Machine-learning estimates, not calculations

formula & functional & ideal work of separation (W$_{sep}$) [J/m2] \\
\hline
bcc Li(111) with a cubic FeCo(110) overlayer & ML-r2SCAN+rVV10 & 2.29 \\